ML-r2SCAN with HSE06's shift gives non-crystalline La₄₀.₃B₇.₁O₁₅.₈N₃₆.₈ (remark: a learned potential made the glass; this method failed a lab check) a predicted optical gap E_opt from Tauc extrapolation of 2.64 eV.